ML-DFT (r2SCAN) gives orthorhombic ordered Ba<sub>0.5</sub>Ca<sub>0.5</sub>Ag<sub>5</sub> (Pmmm) a theoretical density of 8.0 g/cc.